Approximate values from a learned model for real and hypothetical materials.

Crystal	Symmetry	Case	Theory	Surface energy γ [J/m^2]
(150)-oriented orthorhombic rubidium cadmium zinc arsenide Rb2CdZn4As4 surface	Cmcm	-	ML-DFT (r2SCAN)	0.4
HfMo2O8	C2/c	(110) surface	ML-DFT (r2SCAN)	0.5